Estimated by a model fitted to DFT

Task: estimate the estimated HSE06 result for a complex of a substitutional Se atom and the Cu interstitial in Si.
Answer: binding energy of the complex (Se<sub>Si</sub><sup>0</sup> + Cu<sub>i</sub><sup>0</sup> → (Se<sub>Si</sub>-Cu<sub>i</sub>)<sup>0</sup>, energy released on pairing) 0.78 eV

Q: What does surrogate HSE06 give for a complex of an As-for-Te substitution and a C-for-Te substitution in CdTe?
A: The binding energy of the complex (As<sub>Te</sub><sup>+</sup> + C<sub>Te</sub><sup>0</sup> → (As<sub>Te</sub>-C<sub>Te</sub>)<sup>+</sup>, energy released on pairing) is 0.83 eV.

Q: What does ML-HSE06 give for a complex of a F-for-O substitution and the Cl interstitial in rhombohedral LaAlO<sub>3</sub> (R-3c)?
A: The binding energy of the complex (F<sub>O</sub><sup>+</sup> + Cl<sub>i</sub><sup>2+</sup> → (F<sub>O</sub>-Cl<sub>i</sub>)<sup>3+</sup>, energy released on pairing) is -0.04 eV.

Task: estimate the estimated HSE06 result for a complex of an In-for-Zr substitution and a Ta-for-Hf substitution in ordered Hf<sub>0.5</sub>Zr<sub>0.5</sub>O<sub>2</sub> (Pc) (ordered alloy).
Answer: binding energy of the complex (In<sub>Zr</sub><sup>-</sup> + Ta<sub>Hf</sub><sup>-</sup> → (In<sub>Zr</sub>-Ta<sub>Hf</sub>)<sup>2-</sup>, energy released on pairing) -0.05 eV